Estimates from a network trained on simulations for real and hypothetical materials

Ca0.5Pb0.5HfO3/LaScO3 on Ba0.5Sr0.5Sn0.5Ge0.5O3(001) by an ML model of a dielectric-dependent hybrid with spin–orbit coupling (remark: this method failed a lab check) → valence band offset Ev(Ca0.5Pb0.5HfO3) − Ev(LaScO3) 1.08 eV
junction between Sr0.5Pb0.5Sn0.5Ti0.5O3 and KNbO3, pseudomorphic on Ba0.5Pb0.5SnO3(001) by an ML model of a dielectric-dependent hybrid with spin–orbit coupling (remark: this method failed a lab check) → valence band offset Ev(Sr0.5Pb0.5Sn0.5Ti0.5O3) − Ev(KNbO3) 0.35 eV
junction between PbTiO3 and AgNb0.75Ta0.25O3, pseudomorphic on PbZr0.25Ti0.75O3(001) by an ML model of a dielectric-dependent hybrid with spin–orbit coupling (remark: this method failed a lab check) → valence band offset Ev(PbTiO3) − Ev(AgTa0.25Nb0.75O3) 0.32 eV
junction between SrSnO3 and KTaO3, pseudomorphic on BaTiO3(001) by an ML model of a dielectric-dependent hybrid with spin–orbit coupling (remark: this method failed a lab check) → valence band offset Ev(SrSnO3) − Ev(KTaO3) -0.46 eV
KTa0.25Sb0.75O3/NaSbO3 on La0.5Bi0.5Al0.5Sc0.5O3(001) by an ML model of a dielectric-dependent hybrid with spin–orbit coupling (remark: this method failed a lab check) → valence band offset Ev(KTa0.25Sb0.75O3) − Ev(NaSbO3) 0.16 eV
junction between CaZrO3 and BiSc0.75Al0.25O3, pseudomorphic on Y0.5Bi0.5Sc0.5Lu0.5O3(001) by an ML model of a dielectric-dependent hybrid with spin–orbit coupling (remark: this method failed a lab check) → valence band offset Ev(CaZrO3) − Ev(BiAl0.25Sc0.75O3) -1.29 eV
junction between PbZrO3 and Pb0.5Sr0.5HfO3, pseudomorphic on Ba0.5Sr0.5HfO3(001) by an ML model of a dielectric-dependent hybrid with spin–orbit coupling (remark: this method failed a lab check) → valence band offset Ev(PbZrO3) − Ev(Sr0.5Pb0.5HfO3) 0.06 eV
LaAl0.75In0.25O3/LaScO3 on Ba0.5Sr0.5TiO3(001) by an ML model of a dielectric-dependent hybrid with spin–orbit coupling (remark: this method failed a lab check) → valence band offset Ev(LaAl0.75In0.25O3) − Ev(LaScO3) -0.08 eV
junction between β-Al1.25In0.5Ga0.25O3 and β-In0.5Al1.5O3, pseudomorphic on β-AlGaO3(−201) by an ML model of a dielectric-dependent hybrid with spin–orbit coupling (remark: this method failed a lab check) → valence band offset Ev(β-Al1.25In0.5Ga0.25O3) − Ev(β-Al1.5In0.5O3) 0.16 eV
BaZrO3/BaZr0.75Sn0.25O3 on Sr0.5Pb0.5Zr0.75Sn0.25O3(001) by an ML model of a dielectric-dependent hybrid with spin–orbit coupling (remark: this method failed a lab check) → valence band offset Ev(BaZrO3) − Ev(BaZr0.75Sn0.25O3) 0.04 eV
junction between NaTaO3 and Bi0.5La0.5GaO3, pseudomorphic on La0.5Y0.5Ga0.75In0.25O3(001) by an ML model of a dielectric-dependent hybrid with spin–orbit coupling (remark: this method failed a lab check) → valence band offset Ev(NaTaO3) − Ev(La0.5Bi0.5GaO3) -0.83 eV
junction between SrSnO3 and KTaO3, pseudomorphic on SrTiO3(001) by an ML model of a dielectric-dependent hybrid with spin–orbit coupling (remark: this method failed a lab check) → valence band offset Ev(SrSnO3) − Ev(KTaO3) -0.37 eV
junction between BaTi0.5Hf0.5O3 and BiYO3, pseudomorphic on BaHf0.5Ti0.5O3(001) by an ML model of a dielectric-dependent hybrid with spin–orbit coupling (remark: this method failed a lab check) → valence band offset Ev(BaHf0.5Ti0.5O3) − Ev(BiYO3) -1.10 eV
junction between BaSnO3 and KNbO3, pseudomorphic on NaSbO3(001) by an ML model of a dielectric-dependent hybrid with spin–orbit coupling (remark: this method failed a lab check) → valence band offset Ev(BaSnO3) − Ev(KNbO3) -0.37 eV
junction between PbTiO3 and NaNbO3, pseudomorphic on Ba0.5Ca0.5TiO3(001) by an ML model of a dielectric-dependent hybrid with spin–orbit coupling (remark: this method failed a lab check) → valence band offset Ev(PbTiO3) − Ev(NaNbO3) 1.23 eV
AgTa0.25Nb0.75O3/SrSnO3 on SrTiO3(001) by an ML model of a dielectric-dependent hybrid with spin–orbit coupling (remark: this method failed a lab check) → valence band offset Ev(AgTa0.25Nb0.75O3) − Ev(SrSnO3) 1.50 eV
K0.5Ag0.5Nb0.5Sb0.5O3/SrZrO3 on Ba0.5Pb0.5Hf0.5Ti0.5O3(001) by an ML model of a dielectric-dependent hybrid with spin–orbit coupling (remark: this method failed a lab check) → valence band offset Ev(K0.5Ag0.5Nb0.5Sb0.5O3) − Ev(SrZrO3) 0.46 eV
junction between SrSn0.5Zr0.5O3 and KNbO3, pseudomorphic on Ca0.5Pb0.5HfO3(001) by an ML model of a dielectric-dependent hybrid with spin–orbit coupling (remark: this method failed a lab check) → valence band offset Ev(SrZr0.5Sn0.5O3) − Ev(KNbO3) -0.77 eV
junction between β-Ga1.75In0.25O3 and β-Al1.25In0.25Ga0.5O3, pseudomorphic on β-Al1.5In0.25Ga0.25O3(−201) by an ML model of a dielectric-dependent hybrid with spin–orbit coupling (remark: this method failed a lab check) → valence band offset Ev(β-In0.25Ga1.75O3) − Ev(β-Al1.25In0.25Ga0.5O3) 0.28 eV
Ba0.5Pb0.5Ti0.75Ge0.25O3/CaSnO3 on SrTiO3(001) by an ML model of a dielectric-dependent hybrid with spin–orbit coupling (remark: this method failed a lab check) → valence band offset Ev(Ba0.5Pb0.5Ti0.75Ge0.25O3) − Ev(CaSnO3) 1.71 eV
junction between SrTi0.5Zr0.5O3 and YIn0.5Sc0.5O3, pseudomorphic on BaSnO3(001) by an ML model of a dielectric-dependent hybrid with spin–orbit coupling (remark: this method failed a lab check) → valence band offset Ev(SrZr0.5Ti0.5O3) − Ev(YSc0.5In0.5O3) -0.06 eV
junction between β-Ga1.75In0.25O3 and β-AlGaO3, pseudomorphic on β-AlGaO3(010) by an ML model of a dielectric-dependent hybrid with spin–orbit coupling (remark: this method failed a lab check) → valence band offset Ev(β-In0.25Ga1.75O3) − Ev(β-AlGaO3) 0.03 eV
junction between β-AlGa0.75In0.25O3 and β-Al1.5In0.25Ga0.25O3, pseudomorphic on β-Ga2O3(010) by an ML model of a dielectric-dependent hybrid with spin–orbit coupling (remark: this method failed a lab check) → valence band offset Ev(β-AlIn0.25Ga0.75O3) − Ev(β-Al1.5In0.25Ga0.25O3) 0.11 eV
β-Al1.25Ga0.75O3/β-Al0.5In0.25Ga1.25O3 on β-In0.25Ga1.75O3(010) by an ML model of a dielectric-dependent hybrid with spin–orbit coupling (remark: this method failed a lab check) → valence band offset Ev(β-Al1.25Ga0.75O3) − Ev(β-Al0.5In0.25Ga1.25O3) -0.14 eV